A fitted model's guesses for materials that may not exist

Na2Al2SeS3 (No. 5), Se_Al, under the most favorable growth conditions for the defect
functional: ML-r2SCAN with HSE06 band edges
remark: further charges may be stable
formation energy ΔEf with the Fermi level at the center of the bandgap: 2.26 eV

magnesium platinum germanide MgPtGe (No. 62), (012) facet
functional: an ML model of the study of adsorption in HSE06 (starting from r2SCAN's structures)
energy of adsorption of CO from the Heyd–Scuseria–Ernzerhof (HSE06) functional: -0.80 eV

cubic SrTiO3(100) on half-Heusler TmNiSb(100)
functional: ML-r2SCAN+rVV10 with HSE06 band edges
remark: 4f levels left out
ΔEv (film relative to the substrate): -3.29 eV

silver aluminum telluride AgAl5Te8 (No. 216), Al_Te
functional: ML-r2SCAN with HSE06 band edges
remark: further charges may be stable
charge-state transition level (0/1+) referenced to the VBM: 0.67 eV